| formula | space group | case | functional | remark | result |
|---|---|---|---|---|---|
| InP/In0.375Al0.625As0.8125P0.1875 on AlAs0.0625P0.9375(001) | - | - | ML-HSE06 + SOC | this method failed a lab check | electron barrier from InP into In$_{0.375}$Al$_{0.625}$As$_{0.8125}$P$_{0.1875}$ 0.15 eV |
| orthorhombic BaGa$_{4}$Si$_{2}$Pd$_{6}$ | No. 72 | - | ML-r2SCAN | - | free-carrier plasma frequency 3.62 eV |
| orthorhombic CdGaON | No. 29 | hydrogen in an interstitial position | ML-r2SCAN with HSE06 band edges | further charges may be stable | (+1/0) defect level above the top of the valence band 1.64 eV |
| Y (10-10)/monolayer SnO | - | - | ML-r2SCAN+rVV10 | - | unrelaxed W$_{sep}$ 1.69 J/m² |
| rhombohedral Ni$_{4}$Ag$_{2}$RhSbO$_{12}$ | No. 146 | - | ML-r2SCAN+U | - | modulus of elasticity in shear 58 GPa |
| amorphous Ba$_{0.55}$Al$_{0.24}$Sr$_{0.1}$Li$_{0.11}$O$_{x}$ | - | - | ML-r2SCAN | a learned potential made the glass | ε(0) 14.9 |
| amorphous hafnium aluminum germanium oxynitride (Hf$_{0.53}$Al$_{0.31}$Ge$_{0.16}$O$_{1.532}$N$_{0.209}$) | - | - | ML-r2SCAN+rVV10 | a learned potential made the glass | mass density ρ$_{m}$ 7.19 g cm⁻³ |
| film of Ru$_{3}$Pt on ZrO$_{2}$ | - | - | ML-r2SCAN | a learned potential made the glass | rigid work of separation 1.96 J/m² |
| cubic Cu$_{3}$AuO$_{2}$ | No. 214 | nickel atom occupying a copper lattice site | ML-r2SCAN with HSE06 band edges | further charges may be stable | (0/−1) defect level above the top of the valence band 1.52 eV |
| monolayer GaS on AuIn2(111) | - | - | ML-r2SCAN+rVV10 with HSE06 band edges | this method failed a lab check | Φ$_{Bn}$ 0.60 eV |
| K$_{x}$Na$_{1-x}$NbO$_{3}$ (x = 0.5)/Ba$_{0.5}$Pb$_{0.5}$Hf$_{0.25}$Ge$_{0.75}$O$_{3}$ heterojunction on LaAl$_{0.75}$Sc$_{0.25}$O$_{3}$(001) | - | - | an ML model of a dielectric-dependent hybrid + SOC | this method failed a lab check | hole barrier from K$_{0.5}$Na$_{0.5}$NbO$_{3}$ into Ba$_{0.5}$Pb$_{0.5}$Hf$_{0.25}$Ge$_{0.75}$O$_{3}$ -0.71 eV |
| Cu (111)/monolayer TiS$_{3}$ | - | - | ML-r2SCAN+rVV10 with HSE06 band edges | this method failed a lab check | Φ$_{Bn}$ 0.19 eV |
| triclinic BaSrCeBiO$_{6}$ | No. 2 | - | ML-r2SCAN | - | predicted band gap E$_{g}$ 0.48 eV |
| amorphous In$_{0.3}$Se$_{0.28}$Ge$_{0.22}$S$_{0.2}$ | - | - | ML-r2SCAN+rVV10 | a learned potential made the glass | ΔE$_{form}$ -0.35 eV atom⁻¹ |
| Mg/Ga$_{2}$AsSb (001) interface | - | - | ML-r2SCAN | - | specific interfacial energy -0.16 J/m² |
| tetragonal Co$_{2}$WFe | No. 123 | - | ML-r2SCAN | - | free-carrier plasma frequency 4.41 eV |
| MnVCr3As4Ru3 | P2/m | - | ML-r2SCAN | - | predicted band gap E$_{g}$ 0.00 eV |
| orthorhombic LaYMo$_{2}$O$_{8}$ | No. 36 | - | ML-HSE06 | - | formation enthalpy -2.71 eV atom⁻¹ |
| ZnO/Al0.125Ga0.875N on GaN(0001) | - | - | ML-HSE06 + SOC | this method failed a lab check | electron barrier from ZnO into Al$_{0.125}$Ga$_{0.875}$N 0.51 eV |
| amorphous silicon titanium oxynitride (Si$_{0.68}$Ti$_{0.32}$O$_{1.106}$N$_{0.596}$) | - | - | ML-r2SCAN | a learned potential made the glass | predicted bandgap energy with band tails included 1.95 eV |
| tetragonal MgHgCd$_{2}$S$_{4}$ | No. 121 | - | ML-r2SCAN | - | CBM effective mass 0.190 m_0 |
| tetragonal KBaHfTaO$_{6}$ | No. 129 | - | ML-DD-r2SCANH with spin-orbit coupling | - | predicted band gap E$_{g}$ 4.99 eV |
| tetragonal Hf$_{4}$ZnSi | No. 124 | - | ML-r2SCAN | - | predicted band gap E$_{g}$ 0.00 eV |
| La3Al4Si2 | C2/m | - | ML-r2SCAN | - | predicted band gap E$_{g}$ 0.00 eV |
| tetragonal AgHg$_{2}$GaS$_{4}$ | No. 121 | neutral silver vacancy, in the silver-rich limit | ML-r2SCAN | - | formation energy 1.07 eV |
| La$_{0.6}$Y$_{0.4}$O$_{1.8}$Sm$_{0.2}$ on top of monolayer WSe$_{2}$ | - | - | ML-r2SCAN with hybrid band edges | a learned potential made the glass; this method failed a lab check; 4f levels left out | conduction band offset (CBO, La$_{0.6}$Y$_{0.4}$O$_{1.8}$Sm$_{0.2}$ relative to WSe$_{2}$) 2.97 eV |
| film of crystalline Zn$_{3}$Ta on ZrO$_{2}$ | - | - | ML-r2SCAN | a learned potential made the glass; this method failed a lab check | effective work function (EWF) 3.79 eV |
| LaZn$_{5}$ (0001) on a GaSe (0001) [P6$_{3}$/mmc] substrate | - | - | ML-r2SCAN+rVV10 | this method failed a lab check | work of separation W$_{sep}$ 0.52 J/m² |
| Ni$_{3}$B/Si (111) interface, with segregated Cl | - | - | ML-r2SCAN | - | specific interfacial energy -0.03 J/m² |
| trigonal Sr$_{5}$Bi$_{2}$Te$_{2}$S$_{6}$ | No. 164 | - | ML-r2SCAN and r2SCAN+rVV10 | - | high-frequency relative permittivity 7.27 |
| Al5O7 | Cm | - | ML-HSE06 | - | high-frequency relative permittivity 3.14 |
| GaF3 | Immm | (110) surface | ML-r2SCAN | - | valence band maximum below the vacuum level 10.25 eV |